# Estimates from a network trained on simulations for materials that may not exist (not simulated directly)

Q: What does ML-r²SCAN give for La2SF4 (#148)?
A: The hole effective mass is 2.83 m0.

Task: estimate the ML-r2SCAN+U result for LuBi3O6 (P-1).
Answer: hole effective mass 2.65 m0

Task: estimate the ML-r2SCAN+rVV10 result for Fr2HfI6 (#225).
Answer: hole effective mass 1.12 m0

Q: What does ML-r2SCAN+U give for MnTi3O8 (#186)?
A: The hole effective mass is 5.4 m0.

Task: estimate the ML-r2SCAN+U+rVV10 result for VCuHg6I16 (#10).
Answer: hole effective mass 3.6 m0

Q: What does ML-r2SCAN+U+rVV10 give for Rb2CoCl4 (#11)?
A: The hole effective mass is 11.7 m0.

Q: What does ML-r2SCAN+rVV10 give for LaI2Cl (#63)?
A: The hole effective mass is 1.12 m0.

Q: What does ML-r²SCAN give for ZnSeS3 (#14)?
A: The hole effective mass is 1.46 m0.